ML-DD-RSH-CAM with spin-orbit coupling predicts that SrB4Te7 (space group P-1) has an estimated electronic band gap of 1.64 eV.
ML-DFT-HSE06 gives Cd3Ru2O9 (space group P-1, triclinic) an estimated electronic band gap of 1.71 eV.
ML-DFT-HSE06 gives CaHg2ZnS4 (space group Pc, monoclinic) an estimated electronic band gap of 2.12 eV.
ML-DFT-HSE06 predicts that C19H15NO2S (space group P-1, triclinic) has an estimated electronic band gap of 3.45 eV.